All values below are estimates from a machine-learned model of what the named method would give, not calculations or measurements. Some random noise has been added.

Note on W(110) in contact with TiC(001) (rock salt structure) across an interface containing 1.3e15 S atoms per square centimetre (remark: not checked against measurements): work of separation (relaxed, with the impurity staying on whichever surface gives the lower energy) with surrogate r2SCAN is 1.2 J/m2.
Property: film-substrate work of separation (including relaxation, with the impurity remaining on the surface where it is more stable); system: pseudobrookite-type Ta3N5(110) coated with Cu(001), with 10.7 atoms of F per square nanometre at the boundary (remark: this method failed its lab check); surrogate r2SCAN+rVV10 value: 1.4 J/m².
Turning to a layer of Ag(111) on a substrate of α-MoB-type WB(112) with Cl at a coverage of 0.31 ML sandwiched between them (remark: this method has passed no lab check, and failed one on pairs that react), the surrogate r2SCAN+rVV10 relaxed interfacial work of separation amounts to 0.8 J/m2.
For a layer of Sb(0001) on a substrate of Nb-ended NbB2(0001) (aluminium diboride structure) with 2.8 atoms/nm² of H sandwiched between them (remark: not checked against measurements), the separation energy per unit area (after relaxation, impurity kept on the side that minimizes the energy) at the surrogate r2SCAN level of theory is about 1.4 J/m2.
For the Pt(001)-on-In2O3(0001) (corundum structure) interface carrying an amount of F equivalent to 0.45 ML (remark: this method failed a lab check: a work of adhesion's change between two substrates), surrogate r2SCAN+rVV10 gives the impurity-modified work of separation as 1.05 J/m2.
Modelling an overlayer of In(101) on 4H-type SiC(11-20) with Zr at a coverage of 0.33 ML at the buried interface (remark: not checked against measurements) with surrogate r2SCAN, one finds that the relaxed film-substrate work of separation is about 2.0 J/m².
For reference, the surrogate r2SCAN interfacial work of separation (both surfaces relaxed, impurity retained by the one that binds it more strongly) for Pd(001) on β-silicon nitride-type Si3N4(0001) with Cl impurities at 1.3e15 cm⁻² where the two meet (remark: not checked against measurements) is about 1.20 J/m2.
The short answer is that the surrogate r2SCAN+rVV10 relaxed film-substrate work of separation for an overlayer of Co(0001) on baddeleyite-type ZrO2(001) with an amount of Cl equivalent to 1/2 ML at the buried interface (remark: this method failed a lab check: a work of adhesion's change between two substrates) is 0.45 J/m2.
Method: surrogate r2SCAN+rVV10; property: work of adhesion (energy per area to part the interface into relaxed surfaces, leaving the impurity where the energy is lower); structure: Ag(001) in contact with SrO(001) (rock salt structure) across an interface containing 7.6 Cl atoms per square nanometre (remark: this method failed a lab check: a work of adhesion's change between two substrates); value: 1.0 J/m2.
Note that the surrogate r2SCAN+rVV10 impurity-modified work of separation for the W(110)/rutile-type IrO2(100) interface after the addition of H at 7.1 atoms per nm² (remark: this method has passed no lab check, and failed one on pairs that react) is 3.6 J/m2.
Note on the CoAl(110)/Co-ended CoSi(111) (FeSi structure) junction incorporating 0.33 ML of F (remark: this method has passed no lab check, and failed one on pairs that react): relaxed work of separation with surrogate r2SCAN+rVV10 is 1.3 J/m².
As for the Pd(111)/olivine-type BeAl2O4(100) boundary decorated with S at a coverage of 2/3 ML (remark: this method failed a lab check: a work of adhesion's change between two substrates), the relaxed separation work (lower of the values for leaving the impurity on the film or on the substrate) with surrogate r2SCAN+rVV10 comes out at 1.0 J/m².
Based on surrogate r2SCAN+rVV10, the relaxed work of separation (cost per unit area of detaching the film, with the impurity on the more favourable face) for NiAl(110) on VSi-ended V3Si(001) (A15 structure) with 9.2 atoms of B per square nanometre where the two meet (remark: this method has passed no lab check, and failed one on pairs that react) is estimated at 3.87 J/m2.
According to surrogate r2SCAN, the relaxed adhesion energy (work per area to split the interface, minimized over which surface keeps the impurity) for the In(101)/CrB-type NbB(010) stack with O at a dose of 5.2e14 cm^-2 between the layers (remark: not checked against measurements) equals 1.57 J/m².
